amorphous Ca51P49 oxynitride with 21% N | ML-r2SCAN+rVV10 (remark: a learned potential made the glass) | E_form: -2.65 eV atom⁻¹
amorphous Co55B18Fe27 | ML-r²SCAN (remark: a learned potential made the glass) | E_form: 0.02 eV atom⁻¹
amorphous SrAsSbSe (atomic ratio Sr:As:Sb:Se = 31:4:11:54) | ML-r2SCAN+rVV10 (remark: a learned potential made the glass) | E_form: -1.13 eV atom⁻¹
amorphous Hf–Zr–Al–O–N (19.1 at.% Hf, 12.2 at.% Zr, 9.3 at.% Al, 25.6 at.% O and 33.9 at.% N) | ML-r2SCAN+rVV10 (remark: a learned potential made the glass) | E_form: -2.44 eV atom⁻¹
amorphous Al₁₉.₈La₉.₁Y₉.₁Si₁.₆O₆₀.₃ | ML-r2SCAN+rVV10 (remark: a learned potential made the glass) | E_form: -3.50 eV atom⁻¹
amorphous Si58Ca42 oxynitride with 54% N | ML-r2SCAN+rVV10 (remark: a learned potential made the glass) | E_form: -2.15 eV atom⁻¹
amorphous Si55Ga12Te33 | ML-r2SCAN+rVV10 (remark: a learned potential made the glass) | E_form: 0.07 eV atom⁻¹
amorphous Si70Ti17Ba13 oxide | ML-r2SCAN+rVV10 (remark: a learned potential made the glass) | E_form: -3.09 eV atom⁻¹
amorphous Lu₁₆.₂Si₁₅.₅In₅.₂O₆₃.₁ | ML-r2SCAN+rVV10 (remark: a learned potential made the glass) | E_form: -3.15 eV atom⁻¹
amorphous Si–Ba–O–N (30.2 at.% Si, 7.1 at.% Ba, 53.3 at.% O and 9.4 at.% N) | ML-r2SCAN+rVV10 (remark: a learned potential made the glass) | E_form: -2.74 eV atom⁻¹
amorphous GeAsSbTe (atomic ratio Ge:As:Sb:Te = 33:5:22:40) | ML-r2SCAN+rVV10 (remark: a learned potential made the glass) | E_form: 0.08 eV atom⁻¹
amorphous Y–W–O–N (23.2 at.% Y, 11.5 at.% W, 57.5 at.% O and 7.8 at.% N) | ML-r2SCAN+rVV10 (remark: a learned potential made the glass) | E_form: -3.08 eV atom⁻¹
amorphous Ge40Zn36W17Si7 oxide | ML-r2SCAN+rVV10 (remark: a learned potential made the glass) | E_form: -1.90 eV atom⁻¹
amorphous Sn70Ni26Si4 oxide | ML-r2SCAN+rVV10 (remark: a learned potential made the glass) | E_form: -1.77 eV atom⁻¹
amorphous SiC₀.₀₈₇ (mass density 2.468 g cm⁻³) | ML-r2SCAN+rVV10 (remark: a learned potential made the glass) | E_form: 0.28 eV atom⁻¹
amorphous NbGeP (atomic ratio Nb:Ge:P = 71:13:16) | ML-r²SCAN (remark: a learned potential made the glass) | E_form: -0.42 eV atom⁻¹